Surrogate-model predictions

AlN, potassium–nitrogen complex (K<sub>Al</sub>–N<sub>Al</sub>) by ML-predicted HSE06 (remark: shallow levels aren't counted) -> (2−/3−) charge transition level above the VBM 4.16 eV
cubic Y<sub>2</sub>O<sub>3</sub> in Ia-3, no. 206, gallium–nitrogen complex (Ga<sub>Y</sub>–N<sub>O</sub>) by estimated HSE06 (remark: shallow levels aren't counted) -> (4+/3+) charge transition level above the VBM 1.06 eV